| crystal | functional | remark | static dielectric constant |
|---|---|---|---|
| Zr0.52Ti0.48O2 glass | ML-r²SCAN | a learned potential made the glass | 26.6 |
| amorphous Fe38Si31Al31 oxynitride with 42% N | ML-r²SCAN | a learned potential made the glass | 10.4 |